tetragonal Bi₂OS₂(001) on an α-GaGeTe(0001) substrate / ML-r²SCAN+rVV10 with HSE06 band edges / valence offset (film less substrate): -0.74 eV